Rough figures, taken from calculations and perturbed at random

crystal; symmetry; system; method; remark; result
quartz-type germania; -; fluorine–hafnium defect pair (F_O–Hf_Ge); approximate DFT-HSE06; -; binding energy of the complex (Fermi level in the middle of the gap, isolated defects minus complex) 0.78 eV
2H-molybdenum disulphide; -; nitrogen–niobium defect pair (N_S–Nb_Mo); approximate DFT-HSE06; -; binding energy of the complex (neutral pair from neutral constituents, isolated defects minus complex) 0.21 eV
rutile stannic oxide; -; antimony–vacancy defect pair (Sb_Sn–V_Sn); approximate DFT-HSE06; "Sb_Sn–v_Sn(+1) can rearrange into a lower defect; the host may rearrange around Sb_Sn–v_Sn(+1); Sb_Sn–v_Sn can rearrange into a lower defect; v_Sn(0) can rearrange into a lower defect; the host may rearrange around v_Sn(0); v_Sn can rearrange into a lower defect"; binding energy of the complex (Sb_Sn⁺ + V_Sn⁰ -> (Sb_Sn–V_Sn)⁺, isolated defects minus complex) 1 eV
HfO2; Pca21; vacancy of Hf next to interstitial H; approximate DFT-HSE06; "v_Hf(-4) may not be converged; v_Hf can rearrange into a lower defect"; binding energy of the complex (V_Hf⁴⁻ + H_i⁺ -> (V_Hf–H_i)³⁻, isolated defects minus complex) 2.64 eV
HZO; Pc, No. 7; aluminum–carbon defect pair (Al_Hf–C_O), an ordered alloy; approximate DFT-HSE06; the host may rearrange around C_O(+4); binding energy of the complex (Al_Hf⁻ + C_O⁴⁺ -> (Al_Hf–C_O)³⁺, isolated defects minus complex) 2.96 eV
monoclinic zirconium dioxide; -; calcium–scandium defect pair (Ca_Zr–Sc_Zr); approximate DFT-HSE06; "the host may rearrange around Ca_Zr–Sc_Zr(0); the host may rearrange around Ca_Zr(0)"; binding energy of the complex (Ca_Zr⁰ + Sc_Zr⁰ -> (Ca_Zr–Sc_Zr)⁰, isolated defects minus complex) 1.22 eV
c-indium(III) oxide; -; fluorine–vacancy defect pair (F_O–V_O); approximate DFT-HSE06; -; binding energy of the complex (F_O⁺ + V_O⁺ + e⁻ -> (F_O–V_O)⁺, isolated defects minus complex) 0.31 eV
rhombohedral perovskite LAO; -; hafnium–silicon defect pair (Hf_Al–Si_Al); approximate DFT-HSE06; -; binding energy of the complex (Fermi level at the conduction band minimum, isolated defects minus complex) -0.33 eV